Q: What does ML-r2SCAN+U give for Ba₂Sr₆Pd₅Tc₃O₂₄ (Cmm2)?
A: The estimated band gap is 0.15 eV.

Task: estimate the ML-r2SCAN+rVV10 result for amorphous B88Ti12 at 2.675 g/cm³ (remark: a learned potential made the glass).
Answer: Young's modulus (Y) 394 GPa